Estimated by a model fitted to DFT

BaNb₂O₆(010) [C222₁]/ZrCoBi(110) [F-43m] interface; ML-r2SCAN+rVV10; ideal work of separation (W_sep) 1.37 J/m²
CuPd(110) on a CeO₂(111) substrate; ML-r2SCAN+rVV10 (remark: this method failed a lab check: a work of adhesion's change between two substrates); separation work 1.41 J/m²